# Properties predicted by machine learning for real and hypothetical materials

* WGeF₂Bi₄ in P6̄m2, #187: ML-r2SCAN solar absorptance at zero transmittance 45.8 %